Estimated by a model fitted to DFT

| formula | symmetry | system | functional | remark | result |
|---|---|---|---|---|---|
| BN | F-43m | Cd on B's site next to Ti on B's site | surrogate HSE06 | shallow levels aren't counted | transition level above valence band (+1/0) 0.61 eV |
| AlAs (aluminum arsenide) | - | As on the Al site paired with K in an interstitial position | ML-HSE06 | shallow levels aren't counted | transition level above valence band (+1/-1) 1.99 eV |
| α-SnO | P4/nmm, No. 129 | Mn incorporated on the Sn sublattice paired with Ti incorporated on the Sn sublattice | ML-estimated HSE06 | shallow levels aren't counted | transition level above valence band (+1/0) 0.16 eV |
| AlN (aluminum nitride) | - | Ga incorporated on the Al sublattice paired with Cl in an interstitial position | ML-predicted HSE06 | shallow levels aren't counted | transition level above valence band (0/-1) 3.21 eV |
| rutile TiO2 | P42/mnm, No. 136 | Si incorporated on the Ti sublattice paired with Y incorporated on the Ti sublattice | ML-estimated HSE06 | shallow levels aren't counted | transition level above valence band (0/-1) 0.53 eV |
| α-Al2O3 | R-3c, No. 167 | Lu incorporated on the Al sublattice paired with Zr incorporated on the Al sublattice | ML-HSE06 | shallow levels aren't counted | transition level above valence band (+1/0) 5.89 eV |
| β-Ga2O3 | C2/m, No. 12 | Hf incorporated on the Ga sublattice paired with Na incorporated on the Ga sublattice | ML-predicted HSE06 | shallow levels aren't counted | transition level above valence band (+2/+1) 0.28 eV |
| sinoite (Si2N2O) | - | Ag incorporated on the Si sublattice paired with a N vacancy defect | estimated HSE06 | shallow levels aren't counted | transition level above valence band (-1/-2) 2.82 eV |